Formula  Space group  Method  Estimated band gap [eV]
Ta2GeAg5  No. 63  ML-DFT-HSE06  0.00
Na3CeSb2Se6  C2/m  ML-DFT-HSE06  2.03